formula & symmetry & theory & remark & result \\
\hline
Cs9NpMn3H27 & I-4 & ML-r2SCAN & - & average electron effective mass 3.6 mₑ \\
RbLi5Cl6 & C2/m & ML-r2SCAN & - & average electron effective mass 0.47 mₑ \\
monoclinic Ba$_7$Si$_{14}$Te$_2$Ir$_{14}$W & C2/c & ML-r²SCAN+rVV10 & - & estimated band gap E$_g$ 0.00 eV \\
tetragonal Sr-Sc-Ir compound Sr$_3$ScIr$_4$ & P4/mmm & ML-r2SCAN & - & unscreened plasma frequency 5.52 eV \\
AgSc(GeO3)2 & C2/c & ML-r2SCAN & without LO-TO splitting & highest optical phonon frequency at Γ 873 cm-1 \\
hafnium yttrium oxide glass (Y/(Hf+Y) = 0.2) & - & ML-r2SCAN & a learned potential made the glass & zero-frequency dielectric constant 19.3 \\
C12Li21FO2 & C2/c & ML-r²SCAN+rVV10 & - & formation enthalpy -0.57 eV per atom \\
cubic lithium platinum phosphide (Li$_2$PtP) & F$\bar{4}$3m & ML-r2SCAN & - & bulk modulus K 103 GPa \\
Pd(100)/ML BiOCl & - & ML-r²SCAN+rVV10 with HSE06 band edges & this method failed a lab check & electron Schottky barrier 0.01 eV \\
Mn–Co–B–P glass (38 at.% Mn, 35 at.% Co, 15 at.% B and 12 at.% P) & - & ML-r2SCAN & a learned potential made the glass & volumetric mass density 6.92 g/cc \\
GdSi$_2$ on a SiGe(110) substrate & - & ML-r2SCAN & - & interface energy 0.56 J/m^2 \\
amorphous Y65Zr35 oxide & - & ML-r2SCAN & a learned potential made the glass & zero-frequency dielectric constant 20.4 \\